Values estimated by a neural network for known or invented materials (not simulated directly).

compound	theory	remark	ideal work of separation (W$_{sep}$) [J/m²]
Sc(0001) in contact with rutile-type TiO$_{2}$(100)	ML-r2SCAN+rVV10	this method failed a lab check	3.16